Neural-network predictions for possibly hypothetical materials (not simulated directly):

Calculations on Sr2Pd4In3 [Cmce] with ML-r²SCAN yield an ε_2^inter(1.25 eV) of 25.9.

Calculations on Mg6Sn4SbTe10Se2 [Cm] with ML-r²SCAN+rVV10 yield an ε_2^inter(1.25 eV) of 2.67.

Calculations on Tb5Se7 [C2/m, No. 12] with ML-r²SCAN+rVV10 yield an ε_2^inter(1.25 eV) of 3.31.

Calculations on YAu6Pd5 [Cmmm, No. 65] with ML-r²SCAN yield an ε_2^inter(1.25 eV) of 25.3.

With ML-r²SCAN, we obtain for NdCdBi [P6_3/mmc, No. 194] an ε_2^inter(1.25 eV) of 25.9.

With ML-r²SCAN, we obtain for SrAu6Nb [P4/mmm, No. 123] an ε_2^inter(1.25 eV) of 29.0.

Calculations on Cu2AlS3 [Imm2] with ML-r²SCAN yield an ε_2^inter(1.25 eV) of 1.71.

Calculations on HfPtGe6 [Fmmm, No. 69] with ML-r²SCAN yield an ε_2^inter(1.25 eV) of 43.0.

Calculations on Ti9VNi6Sn [Cmmm, No. 65] with ML-r²SCAN yield an ε_2^inter(1.25 eV) of 30.0.

With ML-r²SCAN, we obtain for ZnGa6Fe3Ni4Ir2 [P-3m1, No. 164] an ε_2^inter(1.25 eV) of 28.3.

Calculations on Pr2MgNi2 [P4/mbm, No. 127] with ML-r²SCAN yield an ε_2^inter(1.25 eV) of 33.8.

Calculations on La8Ir3SiTe3 [R-3m, No. 166] with ML-r²SCAN+rVV10 yield an ε_2^inter(1.25 eV) of 8.3.